Estimates, from a fitted model

Columns: ML-estimated thermal conductivity [W/(cm K)]; ML-estimated melting point [kelvin]; ML-estimated atomic volume [Å³]; ML-estimated Debye θ [K]
Ba0.999Fe0.001F2.001 = 0.067, 1600, 20.0, 280
VCo2Sb = 0.14, 1600, 13.53, 340
HfAg2Te3 = 0.0048, 1200, 27.1, 150
TmCoSe3 = 0.017, 1400, 20.4, 240
Al4SiO4 = 0.072, 1700, 13.71, 630
YV6BiO18 = 0.017, 1200, 14.05, 360
YbBa2As2 = 0.010, 1600, 32.6, 190
PrYbP2 = 0.028, 2100, 23.5, 300
NaYMg6SeS7 = 0.022, 1600, 20.8, 380
Zn3Ge2S6 = 0.026, 1100, 20.7, 270
La8Sb2O15 = 0.016, 2000, 16.86, 330
Cs6Ag2P2Se7 = 0.0038, 900, 35.6, 120
Zr0.4Nb0.6As1.4Se0.5 = 0.042, 1700, 18.83, 370
CoTaS = 0.040, 1700, 14.12, 360
RbCr6Se7 = 0.012, 1400, 21.1, 210
CeNi2P2 (I4/mmm) = 0.10, 1800, 14.93, 380
Ca2Li2S3O12 = 0.019, 1100, 12.19, 440
Ca0.8Ba0.2Se = 0.038, 2100, 28.1, 280
Cd0.88Be0.12Te = 0.018, 1200, 31.9, 170
Y2BiCoO6 = 0.018, 1800, 13.20, 380
As2BePd = 0.15, 1100, 15.76, 320
Ca1.004Mg0.982Fe0.0088Co0.0022Mn0.003C2O6 = 0.056, 1300, 10.60, 580
BaHg2As2 = 0.013, 1000, 26.9, 180
Nb2SB0.59C0.41 = 0.21, 2300, 13.90, 470
Ca3ZnGa2SiP6 = 0.026, 1500, 20.7, 390
ordered GeS0.25Se0.75 = 0.014, 860, 22.2, 230
Fe2CuSe4 = 0.028, 1000, 18.63, 230
Ga3AgSb2Se2 = 0.020, 1100, 26.3, 230
Ag8SiSe6 (Pna21) = 0.0024, 1100, 21.9, 150
FeTe0.2Se0.8 = 0.032, 1300, 19.76, 200
MgGeN2Yb0.008Er0.012O0.03 = 0.19, 1900, 11.86, 650
BaH2S2 = 0.023, 820, 21.5, 200